This document contains no calculations or measurements, only machine-learned estimates of what each named method would give. Some random noise has been added.

Estimated pairwise binding energy for an interstitial Zr atom immediately neighbouring the Ru_i defect in bixbyite Y2O3 (remark: all defects neutral) (ML-estimated HSE06): about 2.1 eV.
When one Sc atom in an interstitial position at the interface that SiGe(001) forms with Sc5Si3 (remark: an idealized interface) is treated with ML-estimated r2SCAN, the segregation energy (final minus initial energy as the dopant leaves the semiconductor interior for the best interface site) is -1.97 eV.
In this work, the neutral binding energy (referenced to the two isolated neutral defects, positive if pairing is favoured) for the nearest-neighbour pair of one Cr atom adsorbed on the sheet and one Si atom in place of a host Mo atom in monolayer MoTe2 at the ML-estimated HSE06 level is 2.4 eV.
Modelling a monovacancy with one Be and three Te substituted in its first shell in silicon with ML-estimated HSE06, one finds that the total binding energy (energy released on assembling the neutral cluster from isolated neutral defects) is about 10.13 eV.
The ML-estimated HSE06 number for the binding energy (separated minus paired, all defects neutral) of the F_O substitutional defect and Au at a site normally held by Si in adjacent positions in the hafnon, HfSiO4 lattice is 6.0 eV.
In ML-estimated r2SCAN+rVV10, the relaxed interfacial work of separation associated with Pd(001) in contact with ZrO2(-111) (baddeleyite structure) across an interface containing H impurities at 5.6e14 cm⁻² (remark: this method failed a lab check: a work of adhesion's change between two substrates) is about 1.0 J/m².
For a system consisting of an interface between Hf2Ga3 (relaxed from COD 1522706) and Ge(111) containing S occupying one Ge site (remark: an idealized interface), the ML-estimated r2SCAN interfacial segregation energy (energy at the preferred interface site, taking the semiconductor interior as zero) is -3.01 eV.
In the case of SiGe, ordered as zinc blende (the real alloy is random) with a single Ag atom replacing Ge sitting right next to a single Pd atom replacing Si, the defect-pair binding energy (all species neutral, positive for attraction) from ML-estimated HSE06 is 0.6 eV.
Density functional theory with ML-estimated r2SCAN puts the interface segregation energy for the Sb_Si substitutional defect at the Zr5Pb3 (relaxed from COD 1522609)/Si(001) interface (remark: an idealized interface) at -0.7 eV.
What does ML-estimated r2SCAN give for the interfacial work of separation (both surfaces relaxed, impurity retained by the one that binds it more strongly) of Pt(001) deposited over S at 2.4 atoms per nm² on Li-ended LiAlO2(101) (γ-LiAlO2 structure) (remark: not checked against measurements)? 0.5 J/m2.
The relaxed work of adhesion for the Fe(110)/BaO-ended cubic perovskite-type BaTiO3(001) junction incorporating 0.80 ML of P (remark: not checked against measurements), according to ML-estimated r2SCAN, is 0.7 J/m2.
[ML-estimated HSE06] The neutral-pair binding energy (positive when the pair is more stable than its separate neutral parts) for O on the Ge sublattice as a nearest neighbour of the F_i defect in SiGe (F-43m) is about 2.47 eV.
Q: What is the ML-estimated HSE06 defect-pair binding energy for a vacancy and interstitial Sc in adjacent positions in the Si lattice (remark: all defects neutral)? A: 3.1 eV.
